Formula & Space group & Case & Theory & Remark & (-1/0) defect level above the top of the valence band [eV] \\
\hline
gallium selenide & P6$_3$/mmc & nitrogen dopant on a selenium site ($\mathrm{N_{Se}}$) & ML-r²SCAN+rVV10 with HSE06 band edges & further charges may be stable & 0.2 \\
Ca$_2$SrGeS$_4$ & P3m1 & tellurium dopant on a germanium site ($\mathrm{Te_{Ge}}$) & ML-DD-RSH-CAM & further charges may be stable & 1.7 \\
BaZn2O3 & Immm & K on Ba's site & ML-r²SCAN with HSE06 band edges & further charges may be stable & 0.2 \\
ordered AgAlTe$_{1.5}$S$_{0.5}$ & C2 & nitrogen dopant on a sulfur site ($\mathrm{N_{S}}$) & ML-r²SCAN+rVV10 with HSE06 band edges & further charges may be stable & 0.1 \\
ordered Sb$_2$Se$_{1.5}$S$_{1.5}$ & Pmc2$_1$ & phosphorus dopant on a sulfur site ($\mathrm{P_{S}}$) & ML-r²SCAN with HSE06 band edges & further charges may be stable & 0.3 \\
Nb9Tc4H3O38 & P-1 & Nb on H's site & ML-hybrid DFT (HSE06) & further charges may be stable & 3.1 \\
strontium molybdate & P2$_1$/c & interstitial hydrogen ($\mathrm{H_{i}}$) & ML-r²SCAN with HSE06 band edges & further charges may be stable & 4.9 \\
Tl$_2$At$_3$O$_9$ & P$\bar{1}$ & nitrogen dopant on an oxygen site ($\mathrm{N_{O}}$) & ML-hybrid DFT (HSE06) & further charges may be stable & 1.1 \\
zinc-blende beryllium oxide & - & lithium dopant on a beryllium site ($\mathrm{Li_{Be}}$) & ML-r²SCAN with HSE06 band edges & further charges may be stable & 1.7 \\
ZrSr$_6$O$_8$ & Fm$\bar{3}$m & aluminum dopant on a zirconium site ($\mathrm{Al_{Zr}}$) & ML-r²SCAN with HSE06 band edges & further charges may be stable & 1.6 \\
ordered Cd$_{0.5}$Zn$_{0.5}$Te & I$\bar{4}$2d & chromium dopant on a tellurium site ($\mathrm{Cr_{Te}}$) & ML-hybrid DFT (HSE06) & further charges may be stable & 0.9 \\
AlIn$_2$AgO$_5$ & P$\bar{6}$m2 & vacant indium site ($\mathrm{Va_{In}}$) & ML-r²SCAN with HSE06 band edges & further charges may be stable & 0.9 \\